Estimates for ideal, clean interfaces

Crystal; Method; Work per unit area to separate the interface into two free surfaces [J/m²]
Mo₃Ge(111)/Ag₃Sn(100) junction; ML-r2SCAN+rVV10; 2.83